Output of a DFT surrogate for materials that may not exist (not calculations).

According to ML-r2SCAN, Cs2PtF6 (cesium platinum fluoride) (P321, #150) has a maximum polar LO phonon wavenumber of 600 cm-1.